Machine-learning estimates, not calculations

Compound  Space group  System  Theory  Remark  Result
monoclinic ZrO2  P21/c  Be on Zr's site next to Fe on Zr's site  estimated hybrid DFT (HSE06)  shallow levels aren't counted  trap level Et − Ev (4-/3-) 3.69 eV
hexagonal BN  -  defect pair of N-site Br and B-site W  ML-predicted hybrid DFT (HSE06)  -  E_bind for Br_N (q = +2) + W_B (q = +2) -> (Br_N–W_B) (q = +4) (energy released on pairing) -1.94 eV
wurtzite BeO  -  V_Be-mediated La_Be diffusion, charge state -1  surrogate hybrid DFT (HSE06)  -  migration barrier 2.55 eV
monoclinic HfO₂  P2₁/c, monoclinic  defect pair of Hf-site Na and O-site P  ML-estimated hybrid DFT (HSE06)  shallow levels aren't counted  trap level Et − Ev (2+/4+) 1.94 eV
A-type La₂O₃  -  defect pair of La-site Al and La-site B  ML-hybrid DFT (HSE06)  -  E_bind for neutral pair from neutral constituents (energy released on pairing) 0.35 eV
α-quartz SiO₂  -  V_O-mediated Se_O diffusion, charge state 0  ML-estimated hybrid DFT (HSE06)  -  migration barrier 5.21 eV
zincblende GaAs  -  defect pair of Ga-site Ni and Ga-site Zn  estimated hybrid DFT (HSE06)  -  E_bind for neutral pair from neutral constituents (energy released on pairing) 0.14 eV
beta-Si₃N₄  -  defect pair of Si-site Ge and Si-site Y  estimated hybrid DFT (HSE06)  shallow levels aren't counted  trap level Et − Ev (3-/-) 5.01 eV
corundum (Al₂O₃)  -  defect pair of C in an interstitial position and H in an interstitial position  surrogate hybrid DFT (HSE06)  -  E_bind for Cᵢ (q = +4) + Hᵢ (q = +1) -> (Cᵢ–Hᵢ) (q = +5) (energy released on pairing) -1.14 eV
bixbyite In₂O₃  -  Coᵢ migration, charge state +1  ML-estimated DFT (r2SCAN)  -  migration barrier 0.87 eV
zincblende AlAs  F-43m, cubic  defect pair of As-site C and Al-site Sn  ML-predicted hybrid DFT (HSE06)  -  E_bind for neutral pair from neutral constituents (energy released on pairing) 2.67 eV
tetragonal TiSrO₃  I4/mcm, tetragonal  defect pair of Ti-site Fe and Sr-site Si  ML-hybrid DFT (HSE06)  shallow levels aren't counted  trap level Et − Ev (+/2+) 0.86 eV
diamond-cubic Si  -  Zrᵢ migration, charge state +1  ML-estimated DFT (r2SCAN)  -  migration barrier 2.36 eV
4H-SiC  P6₃mc, hexagonal  defect pair of Si-site B and F in an interstitial position  ML-hybrid DFT (HSE06)  -  E_bind for B_Si (q = -1) + Fᵢ (q = -1) -> (B_Si–Fᵢ) (q = -2) (energy released on pairing) -0.52 eV
zincblende ZnTe  -  defect pair of Zn-site As and Zn-site B  ML-hybrid DFT (HSE06)  -  E_bind for As_Zn (q = 0) + B_Zn (q = +1) -> (As_Zn–B_Zn) (q = +1) (energy released on pairing) 0.29 eV
ordered Hf₀.₅Zr₀.₅O₂  Pc, monoclinic  defect pair of Zr-site Mg and Hf-site P, an ordered alloy  estimated hybrid DFT (HSE06)  shallow levels aren't counted  trap depth Ec − Et (3-/-) 1.03 eV
C  Fd-3m  Sc on C's site next to Si on C's site  ML-estimated hybrid DFT (HSE06)  shallow levels aren't counted  trap level Et − Ev (0/+) 2.56 eV
GeO2  P42/mnm  N migration by the vacancy mechanism, rutile, on O's site, paired with a vacancy of O, charge -1  estimated DFT (r2SCAN)  -  migration barrier 3.68 eV
rhombohedral perovskite AlLaO₃  -  defect pair of Al-site Be and La-site Nb  estimated hybrid DFT (HSE06)  -  E_bind for Be_Al (q = 0) + Nb_La (q = +2) -> (Be_Al–Nb_La) (q = +2) (energy released on pairing) 0.36 eV
α-GaN  -  defect pair of Ga-site Ag and F in an interstitial position  ML-hybrid DFT (HSE06)  shallow levels aren't counted  trap level Et − Ev (2-/-) 1.64 eV
zincblende GaP  F-43m, cubic  defect pair of Ga-site Mg and Ga-site Nb  estimated hybrid DFT (HSE06)  -  E_bind for neutral pair from neutral constituents (energy released on pairing) 1.53 eV
tungstenite (WS₂)  P6₃/mmc, hexagonal  defect pair of W-site Ag and W-site Si  estimated hybrid DFT (HSE06)  -  E_bind for Ag_W (q = 0) + Si_W (q = -1) -> (Ag_W–Si_W) (q = -1) (energy released on pairing) 0.85 eV
zinc-blende InP  F-43m  Na on In's site next to Si on In's site  estimated hybrid DFT (HSE06)  -  E_bind for p-type limit, EF = Ev (energy released on pairing) 0.43 eV
wurtzite AlN  P63mc  P on N's site next to Y on Al's site  ML-predicted hybrid DFT (HSE06)  shallow levels aren't counted  trap depth Ec − Et (0/+) 4.27 eV